Surrogate-model predictions

Calculations on a S–Hf defect pair (S_N–Hf_Ga) in wurtzite GaN in P6₃mc with estimated hybrid DFT (HSE06) yield a pairing energy for Hf_Ga• + S_N• -> (Hf_Ga-S_N)•• (energy cost of separating the pair) of -0.75 eV.
Calculations on a N–Mn defect pair (Nᵢ–Mnᵢ) in diamond cubic Si in Fd3̄m with estimated hybrid DFT (HSE06) yield a pairing energy for Mnᵢ• + Nᵢ× -> (Mnᵢ-Nᵢ)• (energy cost of separating the pair) of 2.12 eV.
With surrogate hybrid DFT (HSE06), we obtain for a Na–N defect pair (Na_Hf–N_O) in m-HfO₂ a pairing energy for N_O• + Na_Hf′′′ -> (N_O-Na_Hf)′′ (energy cost of separating the pair) of 1.41 eV.
With ML-estimated hybrid DFT (HSE06), we obtain for a S–C defect pair (S_N–C_Al) in w-AlN a pairing energy for neutral defects (energy cost of separating the pair) of 3.6 eV.